# Estimates from a network trained on simulations

ML PtS2 contacted by AuIn2(111) | ML-r2SCAN+rVV10 with HSE06 band edges (remark: this method failed a lab check) | electron barrier: 0.8 eV
monolayer PtTe2 on Zn(0001) | ML-r2SCAN+rVV10 with HSE06 band edges (remark: this method failed a lab check) | electron barrier: 0.6 eV
ML phosphorene contacted by PdBi2 | ML-r2SCAN+rVV10 with HSE06 band edges (remark: this method failed a lab check) | electron barrier: 0.3 eV
ML HfSe2 contacted by Ta(110) | ML-r2SCAN+rVV10 with HSE06 band edges (remark: this method failed a lab check) | electron barrier: 0.3 eV